Surrogate-model predictions

{"formula": "Mo(100) [Im-3m]/WSe2(0001) [P6_3/mmc]", "xc": "ML-r2SCAN+rVV10", "remark": "this method failed a lab check: work of separation", "W_sep [J m-2]": 1.34}
{"formula": "Cu(111) on KBr(110) (rock salt structure)", "xc": "ML-r2SCAN+rVV10", "remark": "this method failed a lab check: a work of adhesion's change between two substrates", "W_sep [J m-2]": 0.44}
{"formula": "NiS(11-20) [R3m]/Y2BiO2(001) [I4/mmm]", "xc": "ML-r2SCAN+rVV10", "W_sep [J m-2]": 2.85}
{"formula": "TiTc(110) [Pm-3m]/Ru(10-11) [P6_3/mmc]", "xc": "ML-r2SCAN+rVV10", "W_sep [J m-2]": 5.68}
{"formula": "CaMg2Bi2(0001) [P-3m1]/GdGaO3(110) [Pnma]", "xc": "ML-r2SCAN+rVV10", "W_sep [J m-2]": 1.28}
{"formula": "I41/amd Sn(100) on Pnnm CaBr2(010)", "xc": "ML-r2SCAN+rVV10", "remark": "this method failed a lab check: work of separation", "W_sep [J m-2]": 0.22}
{"formula": "Nb3Pt(111) [Pm-3n]/HfO2(111) [Fm-3m]", "xc": "ML-r2SCAN+rVV10", "remark": "this method failed a lab check: work of separation", "W_sep [J m-2]": 2.03}
{"formula": "ScPt3(110) [Pm-3m]/MoN(10-10) [P6_3mc]", "xc": "ML-r2SCAN+rVV10", "W_sep [J m-2]": 3.58}
{"formula": "Pm-3m VTc(110) on Cmcm ScGe(001)", "xc": "ML-r2SCAN+rVV10", "W_sep [J m-2]": 3.31}
{"formula": "Ni3Sn4(001) [C2/m]/Ba4Sb2O(001) [I4/mmm]", "xc": "ML-r2SCAN+rVV10", "remark": "this method failed a lab check: work of separation", "W_sep [J m-2]": 0.92}
{"formula": "YNiBi(110) [F-43m]/Ca2PI(10-14) [R-3m]", "xc": "ML-r2SCAN+rVV10", "W_sep [J m-2]": 0.72}
{"formula": "I4/mmm In(101) on Imma Ca3GeO(110)", "xc": "ML-r2SCAN+rVV10", "remark": "this method failed a lab check: work of separation", "W_sep [J m-2]": 1.39}
{"formula": "Cu2ZnSiS4(110) [Pmn2_1]/CuInO2(01-12) [R-3m]", "xc": "ML-r2SCAN+rVV10", "W_sep [J m-2]": 0.61}
{"formula": "Pnma LaCrO3(100) on P4mm BaTiO3(110)", "xc": "ML-r2SCAN+rVV10", "W_sep [J m-2]": 3.14}
{"formula": "Ir(100) [Fm-3m]/InGaSb2(001) [P-4m2] [zincblende (100)]", "xc": "ML-r2SCAN+rVV10", "remark": "this method failed a lab check: work of separation", "W_sep [J m-2]": 3.5}
{"formula": "Fm-3m Th(100) on Fd-3m LaRu2(110)", "xc": "ML-r2SCAN+rVV10", "W_sep [J m-2]": 3.71}